According to ML-HSE06, Ta on Mg's site in BaMgGe in Pnma (remark: further charges may be stable) has a transition level above valence band (+1/0) of 0.23 eV.
At the ML-r2SCAN with HSE06 band edges level, an O interstitial in Ag2TaSbO6 in P23, No. 195 (remark: further charges may be stable) shows a transition level above valence band (+1/0) of 1.10 eV.
At the ML-HSE06 level, S on N's site in BaSi6N8 in Imm2 (remark: further charges may be stable) shows a transition level above valence band (+1/0) of 3.89 eV.
According to ML-DD-RSH-CAM, Ba-site Y in Ba3CaSb2O in Imm2, No. 44 (remark: further charges may be stable) has a transition level above valence band (+1/0) of 1.46 eV.
According to ML-HSE06, Se vacancy in SrSe in Fm-3m (remark: further charges may be stable) has a transition level above valence band (+1/0) of 2.56 eV.
According to ML-r2SCAN with HSE06 band edges, O vacancy in ScGa5(BO3)6 in P-3 (remark: further charges may be stable) has a transition level above valence band (+1/0) of 3.56 eV.
According to ML-DD-RSH-CAM, Se-site Br in GeSe2 in I-42d, No. 122 (remark: further charges may be stable) has a transition level above valence band (+1/0) of 1.72 eV.
At the ML-HSE06 level, interstitial H in MgCdZnO3 in P4/nmm (remark: further charges may be stable) shows a transition level above valence band (+1/0) of 1.98 eV.
According to ML-r2SCAN with HSE06 band edges, a Ni interstitial in NiSnO3 in R-3, No. 148 (remark: further charges may be stable) has a transition level above valence band (+1/0) of 3.20 eV.
At the ML-HSE06 level, Zr on Tb's site in TbPO4 in I41/amd (remark: further charges may be stable; 4f levels left out) shows a transition level above valence band (+1/0) of 5.13 eV.
According to ML-HSE06, Y-site Zr in YInTe2 in R-3, No. 148 (remark: further charges may be stable) has a transition level above valence band (+1/0) of 0.14 eV.
According to ML-r2SCAN with HSE06 band edges, O-site B in YMo2SbO9 in C2/c, No. 15 (remark: further charges may be stable) has a transition level above valence band (+1/0) of 2.74 eV.
According to ML-HSE06, a K interstitial in K3Al2As3 in P21/m, No. 11 (remark: further charges may be stable) has a transition level above valence band (+1/0) of 2.08 eV.
At the ML-r2SCAN+rVV10 with HSE06 band edges level, Ni-site Mn in HfMgNiSnO6 in Pmm2, No. 25 (remark: further charges may be stable) shows a transition level above valence band (+1/0) of 2.24 eV.
According to ML-HSE06, a S antisite on the Ge site in Mg2Zn7Ag2GeS12 in C222, No. 21 (remark: further charges may be stable) has a transition level above valence band (+1/0) of 0.72 eV.
According to ML-HSE06, P vacancy in Zn2Si2As3P in C2 (remark: further charges may be stable) has a transition level above valence band (+1/0) of 0.66 eV.
At the ML-HSE06 level, an In antisite on the Te site in chalcopyrite AgInTe2 (remark: further charges may be stable) shows a transition level above valence band (+1/0) of 0.56 eV.
At the ML-r2SCAN+rVV10 with HSE06 band edges level, Al on Zn's site in CdZn4Te4Se in Imm2 (remark: further charges may be stable) shows a transition level above valence band (+1/0) of 2.00 eV.
According to ML-r2SCAN+rVV10 with HSE06 band edges, S on Bi's site in BiAcS3 in P21/m (remark: further charges may be stable) has a transition level above valence band (+1/0) of 0.80 eV.
According to ML-r2SCAN with HSE06 band edges, N-site Cr in BaMg3TiN4 in Cm, No. 8 (remark: further charges may be stable) has a transition level above valence band (+1/0) of 1.79 eV.
According to ML-r2SCAN+rVV10 with HSE06 band edges, Se-site vanadium in Zn3SeS2 in Cc, No. 9 (remark: further charges may be stable) has a transition level above valence band (+1/0) of 1.17 eV.
At the ML-HSE06 level, S-site H in Cd5OS4 in I-4m2, No. 119 (remark: further charges may be stable) shows a transition level above valence band (+1/0) of 1.68 eV.
At the ML-HSE06 level, Sb on Ge's site in CdIn2GeAs4 in I-42m (remark: further charges may be stable) shows a transition level above valence band (+1/0) of 0.47 eV.
According to ML-HSE06, interstitial H in Ag2In2SeO3 in C2 (remark: further charges may be stable) has a transition level above valence band (+1/0) of 0.78 eV.
At the ML-HSE06 level, Ga-site Li in BaGaSnH in P3m1, No. 156 (remark: further charges may be stable) shows a transition level above valence band (+1/0) of 0.01 eV.
At the ML-DD-RSH-CAM level, Rh vacancy in Hf2RhIrGe2 in Pm (remark: further charges may be stable) shows a transition level above valence band (+1/0) of 1.04 eV.
According to ML-HSE06, O-site N in MgMoO4 in C2/m, No. 12 (remark: further charges may be stable) has a transition level above valence band (+1/0) of 0.94 eV.
At the ML-HSE06 level, Mg-site Al in Mg4ZnO5 in C2/m, No. 12 (remark: further charges may be stable) shows a transition level above valence band (+1/0) of 5.47 eV.
According to ML-r2SCAN with HSE06 band edges, B vacancy in Na3BN2 in P21/c (remark: further charges may be stable) has a transition level above valence band (+1/0) of 1.93 eV.
At the ML-HSE06 level, a substitutional Si dopant in γ-orthorhombic B (remark: further charges may be stable) shows a transition level above valence band (+1/0) of 2.01 eV.
According to ML-HSE06, Al on Zn's site in MgZnSe2 in I-42d (remark: further charges may be stable) has a transition level above valence band (+1/0) of 3.05 eV.
According to ML-HSE06, O-site Sc in cation-ordered rocksalt Li3NbO4 (remark: further charges may be stable) has a transition level above valence band (+1/0) of 4.16 eV.